These calculated values have been blurred a little, so none is exact

Calculations on the Y_Al-Zn_Al pair in sapphire (Al2O3) with approximate HSE06 yield a position of the 0/-1 level above the VBM of 1.82 eV.